Estimated by a model fitted to DFT

Q: What does surrogate r2SCAN+rVV10 give for Ca4As2O (001) deposited on Na2HgO2 (001)?
A: The work of separation per unit area is 0.85 J/m².

Q: What does surrogate r2SCAN+rVV10 give for CoPt (101) deposited on Cu2ZnSiTe4 (110) (remark: this method failed a lab check: work of separation)?
A: The work of separation per unit area is 1.52 J/m².

Q: What does surrogate r2SCAN+rVV10 give for P63/mmc MnSb(10-10) on Pm-3m ScAl3(111)?
A: The work of separation per unit area is 1.61 J/m².

Task: estimate the surrogate r2SCAN+rVV10 result for Pmc21 AlGaN2(010) [wurtzite (10-10)] on Fm-3m K2S(111).
Answer: work of separation per unit area 0.66 J/m²

Task: estimate the surrogate r2SCAN+rVV10 result for Im-3m V(110) on Pm-3n V3Sn(111).
Answer: work of separation per unit area 4.48 J/m²

Task: estimate the surrogate r2SCAN+rVV10 result for P-421c Pd4S(001) on Fd-3m ZrW2(110).
Answer: work of separation per unit area 5.36 J/m²

Q: What does surrogate r2SCAN+rVV10 give for Pm-3n V3Sb(111) on P63/mcm Sc5Ge3(0001)?
A: The work of separation per unit area is 2.83 J/m².

Task: estimate the surrogate r2SCAN+rVV10 result for Cmcm Ca3VN3(010) on P-3m1 CaMg2Bi2(10-11).
Answer: work of separation per unit area 0.92 J/m²

Task: estimate the surrogate r2SCAN+rVV10 result for F-43m TiPtSn(110) on I-42d AgGaTe2(110).
Answer: work of separation per unit area 1.84 J/m²

Task: estimate the surrogate r2SCAN+rVV10 result for CuAl2 (211) deposited on InP (110) (remark: this method failed a lab check: work of separation).
Answer: work of separation per unit area 1.28 J/m²

Task: estimate the surrogate r2SCAN+rVV10 result for MnAs (10-10) deposited on LaGaO3 (001) (remark: this method failed a lab check: work of separation).
Answer: work of separation per unit area 1.14 J/m²

Task: estimate the surrogate r2SCAN+rVV10 result for Ni2Si (001) deposited on Mg (0001).
Answer: work of separation per unit area 2.83 J/m²

Task: estimate the surrogate r2SCAN+rVV10 result for Zr(0001) on Y2SiO5(001) (X2 oxyorthosilicate structure) (remark: this method failed a lab check: a work of adhesion's change between two substrates).
Answer: interface separation energy 1.71 J/m²

Q: What does surrogate r2SCAN+rVV10 give for Nb3Sn (110) deposited on K (110)?
A: The work of separation per unit area is 1.15 J/m².

Task: estimate the surrogate r2SCAN+rVV10 result for V(110) on C(110) (diamond structure) (remark: this method failed its lab check).
Answer: interface separation energy 7.2 J/m²

Q: What does surrogate r2SCAN+rVV10 give for InF3 (10-14) deposited on Ba4Sb2O (001)?
A: The work of separation per unit area is 1.78 J/m².

Task: estimate the surrogate r2SCAN+rVV10 result for ZrNi3 (0001) deposited on WSi2 (110).
Answer: work of separation per unit area 4.4 J/m²

Task: estimate the surrogate r2SCAN+rVV10 result for MgAl2C2 (0001) deposited on CuInO2 (01-12).
Answer: work of separation per unit area 1.95 J/m²

Task: estimate the surrogate r2SCAN+rVV10 result for TiN(001) on IrO2(101) (rutile structure) (remark: this method has passed no lab check, and failed one on pairs that react).
Answer: interface separation energy 2.82 J/m²

Q: What does surrogate r2SCAN+rVV10 give for Pm-3m Cu3Au(100) on P42/mnm TiO2(100) (remark: this method failed a lab check: work of separation)?
A: The work of separation per unit area is 1.07 J/m².

Q: What does surrogate r2SCAN+rVV10 give for MoSi2 (001) deposited on MgCl2 (0001) (remark: this method failed a lab check: work of separation)?
A: The work of separation per unit area is 0.3 J/m².

Task: estimate the surrogate r2SCAN+rVV10 result for Ag(111) on CaO(001) (rock salt structure) (remark: this method failed a lab check: a work of adhesion's change between two substrates).
Answer: interface separation energy 0.73 J/m²

Task: estimate the surrogate r2SCAN+rVV10 result for CdP2 (010) deposited on tetragonal ZrO2 (001).
Answer: work of separation per unit area 0.55 J/m²

Q: What does surrogate r2SCAN+rVV10 give for Pr (0001) deposited on Hf5Ge3 (10-11)?
A: The work of separation per unit area is 2.55 J/m².